Surrogate-model predictions

Compound; Functional; Remark; Result
P6₃/mmc copper(II) sulfide (0001)/P3̄m1 Ba₅Nb₄O₁₅(0001) interface; ML-predicted r2SCAN+rVV10; this method failed a lab check: work of separation; work of separation per unit area 0.58 J m⁻²
Cmcm ScGe(001) on Aem2 Ta3S2(010); ML-predicted r2SCAN+rVV10; -; work of separation per unit area 0.98 J m⁻²
R3̄m RbDyO₂(101̄4)/F4̄3m TaRuSb(110) interface; ML-predicted r2SCAN+rVV10; -; work of separation per unit area 1.29 J m⁻²
Im3̄m vanadium(111)/Im3̄m chromium(110) interface; ML-predicted r2SCAN+rVV10; -; work of separation per unit area 4.1 J m⁻²
lead(111) coating on Li-terminated lithium aluminate (101); ML-predicted r2SCAN+rVV10; this method failed a lab check: a work of adhesion's change between two substrates; interface separation energy 0.35 J m⁻²
Fm-3m ZrN(100) on Pm-3n Cr3Si(100); ML-predicted r2SCAN+rVV10; -; work of separation per unit area 3.85 J m⁻²
Cmcm hafnium disilicide (010)/Pm3̄m polonium(100) interface; ML-predicted r2SCAN+rVV10; -; work of separation per unit area 1.82 J m⁻²
P3̄m1 zirconium ditelluride (0001)/P4₂/ncm gold(I) bromide (001) interface; ML-predicted r2SCAN+rVV10; this method failed a lab check: work of separation; work of separation per unit area 0.2 J m⁻²
CoAl(110) on MgWO4(010) (wolframite structure); ML-predicted r2SCAN+rVV10; this method failed a lab check: a work of adhesion's change between two substrates; interface separation energy 0.83 J m⁻²
Fm3̄m Co₂FeAl(110)/Fm3̄m platinum(111) interface; ML-predicted r2SCAN+rVV10; -; work of separation per unit area 4.74 J m⁻²
Im3̄m sodium(100)/P2₁/m Pt₆Si₅(001) interface; ML-predicted r2SCAN+rVV10; -; work of separation per unit area 1.79 J m⁻²
Fm3̄m sodium chloride (100)/Pnma NdRhO₃(001) interface; ML-predicted r2SCAN+rVV10; -; work of separation per unit area 0.57 J m⁻²
P6/mmm tantalum diboride (101̄2)/R3̄m KDyS₂(101̄1) interface; ML-predicted r2SCAN+rVV10; this method failed a lab check: work of separation; work of separation per unit area 1.45 J m⁻²
P6̄2m CaAgAs(101̄0)/P3₂21 CaIr₂P₂(101̄0) interface; ML-predicted r2SCAN+rVV10; -; work of separation per unit area 1.86 J m⁻²
P-6m2 WN(0001) on Im-3m Li(111); ML-predicted r2SCAN+rVV10; -; work of separation per unit area 4.85 J m⁻²
aluminum(001) coating on Hf-terminated strontium hafnate (010); ML-predicted r2SCAN+rVV10; this method failed a lab check: a work of adhesion's change between two substrates; interface separation energy 1.21 J m⁻²